Formula, Space group, Functional, Result
C26H22Br2N2O2, P-1, ML-r2SCAN+rVV10, Debye temperature 274 K
Ti9InGa2, P4/mmm, ML-DFT-r2SCAN, interband ε2 (2 eV) 21.9
Hf6AlV3Pb2, Pm-3m, ML-DFT-r2SCAN, bulk over shear modulus 1.99
FeSeF, C2/m, ML-r2SCAN+rVV10, vibrational free energy (1000 K) -364 meV/atom
Lu7V6C8, Ibam, ML-DFT-r2SCAN, states at Fermi level 0.452 per eV per atom
La2Mg9V2Co2Ni2, P4/mcc, ML-DFT-r2SCAN, colour CIELAB (L*) 81.3
SrAs2O6, C2/m, ML-DFT-r2SCAN, hole density of states mass 9.5 m_e
ytterbium arsenide, Fm-3m, ML-DFT-r2SCAN, reflectance (550 nm) 25.9 %